Estimates for ideal, clean interfaces

compound, functional, remark, ideal work of separation [J/m²]
Im-3m Cr(100) on P63/mmc MoTe2(0001), surrogate r2SCAN+rVV10, this method failed a lab check: work of separation, 1.1
Pm-3m BaSnO3(100) on Pm-3m K3OI(100), surrogate r2SCAN+rVV10, -, 2.09